Formula  Space group  System  Functional  Remark  Result
(10-12)-oriented K2Sn2Si2O7 surface  P-3m1, no. 164  -  ML-r²SCAN+rVV10  -  VBM depth below vacuum 4.76 eV
amorphous (Al2O3)0.386(La2O3)0.189(MgO)0.252(SiO2)0.173  -  -  ML-r2SCAN  a learned potential made the glass  energy of formation -3.24 eV/atom
YMgInSn7Au4  Imma, no. 74  -  ML-r2SCAN  -  formation energy per atom -0.24 eV/atom
Cu2ZnSiTe2S2  C2, no. 5  N substitutional on S  ML-r²SCAN with HSE06 band edges  further charges may be stable  (0/−1) acceptor level above the valence band 0.15 eV
Gd10S19  P42/n, no. 86  -  ML-HSE06  -  predicted band-gap energy 1.21 eV
amorphous (SiO2)0.621(Al2O3)0.241(Sc2O3)0.138  -  -  ML-r2SCAN  a learned potential made the glass  predicted electronic band gap taking tail states into account 4.29 eV
B3C3N2  P-4m2  -  ML-r2SCAN  -  bulk modulus B 326 GPa
amorphous Al16Sn15Ge19B50 (at.%)  -  -  ML-r²SCAN+rVV10  a learned potential made the glass  formation energy E_f 0.07 eV/atom